These calculated values have been blurred a little, so none is exact.

Result for ML TiS3 supported on PtTe, approximate r2SCAN+rVV10 level, work of separation without relaxation: about 0.14 J/m^2.
Modelling monolayer PbI2 on VN(100) with approximate r2SCAN+rVV10, one finds that the work of separation without relaxation is 0.04 J/m^2.
Property: ideal work of separation with unrelaxed surfaces; system: amorphous SiO2 covered by BaCa (remark: a learned potential made the glass); approximate r2SCAN meta-GGA value: about 3.26 J/m^2.
For amorphous ZrO2 covered by crystalline Mo3AlN4, interfacial oxygen 2 nm⁻² (remark: a learned potential made the glass), the ideal work of separation with unrelaxed surfaces at the approximate r2SCAN meta-GGA level of theory is 4.4 J/m^2.
The approximate r2SCAN meta-GGA number for the ideal work of separation with unrelaxed surfaces of Ni3Tc on amorphous HfSiO4 (remark: a learned potential made the glass) is 0.80 J/m^2.
If you need the work of separation without relaxation for ML ZrS3 supported on Ti (10-11) (remark: the sheet didn't stay whole), approximate r2SCAN+rVV10 gives about 7.50 J/m^2.
Approximate r2SCAN meta-GGA | amorphous HfSiO4 covered by Tc3Pt (remark: a learned potential made the glass) | ideal work of separation with unrelaxed surfaces | 1.02 J/m^2
The short answer is that the approximate r2SCAN+rVV10 work of separation without relaxation for ML TiS3 supported on Cr (110) (remark: the sheet didn't stay whole) is 4.0 J/m^2.
System: amorphous Al2O3 covered by crystalline Mo3V, interfacial oxygen 4.5 nm⁻² (remark: a learned potential made the glass); functional: approximate r2SCAN meta-GGA; ideal work of separation with unrelaxed surfaces: about 2.21 J/m^2.
Approximate r2SCAN meta-GGA ideal work of separation with unrelaxed surfaces for Be3Sb on amorphous Al2O3 (remark: a learned potential made the glass): 2.0 J/m^2.
In approximate r2SCAN+rVV10, the work of separation without relaxation associated with ML SnS supported on Cu3Au (111) is 1.47 J/m^2.
